These calculated values have been blurred a little, so none is exact.

Density functional theory with approximate r2SCAN+rVV10 with HSE06 band edges puts the conduction band step from MoTe2 to MgAl2Se4 for monolayer MgAl2Se4 stacked on monolayer MoTe2 at 0.5 eV.
For Mo0.25W0.75S2 on ZrS2, the approximate r2SCAN+rVV10 with HSE06 band edges conduction band step from ZrS2 to Mo0.25W0.75S2 is 1.0 eV.
With the approximate r2SCAN+rVV10 with HSE06 band edges functional, the conduction band step from Ca(OH)2 to LaOBr for monolayer LaOBr stacked on monolayer Ca(OH)2 works out to -1.89 eV.
With exchange and correlation described by approximate r2SCAN+rVV10 with HSE06 band edges, the conduction band step from WTe2 to In2Se3-tet for monolayer In2Se3-tet stacked on monolayer WTe2 is about -0.28 eV.
In this work, the conduction band step from PtSe2 to HfNCl for monolayer HfNCl stacked on monolayer PtSe2 at the approximate r2SCAN+rVV10 with HSE06 band edges level is 0.0 eV.
[approximate r2SCAN+rVV10 with HSE06 band edges] The conduction band step from HfSe2 to Mo0.25W0.75S2 for monolayer Mo0.25W0.75S2 stacked on monolayer HfSe2 is 1.21 eV.
Based on approximate r2SCAN+rVV10 with HSE06 band edges, the conduction band step from SnS2 to PbO for monolayer PbO stacked on monolayer SnS2 (remark: unreliable, as it has next to no gap) is estimated at 2.87 eV.
The approximate r2SCAN+rVV10 with HSE06 band edges functional places the conduction band step from InSe to GeSe for monolayer GeSe stacked on monolayer InSe at 0.78 eV.
The short answer is that the approximate r2SCAN+rVV10 with HSE06 band edges conduction band step from MoSi2N4 to HfS3 for monolayer HfS3 stacked on monolayer MoSi2N4 is -1.03 eV.
Applied to monolayer In2Se3-up stacked on monolayer BiTeI, approximate r2SCAN+rVV10 with HSE06 band edges gives the conduction band step from BiTeI to In2Se3-up as about -0.52 eV.
The approximate r2SCAN+rVV10 with HSE06 band edges number for the conduction band step from ZrSSe to ZrS2 of ZrS2 on ZrSSe is -0.09 eV.
The approximate r2SCAN+rVV10 with HSE06 band edges conduction band step from Cu2WS4 to BiOCl for monolayer BiOCl stacked on monolayer Cu2WS4 is about -0.59 eV.
In the approximate r2SCAN+rVV10 with HSE06 band edges description of monolayer In2Se3-up stacked on monolayer BiI3, the conduction band step from BiI3 to In2Se3-up is about -0.85 eV.
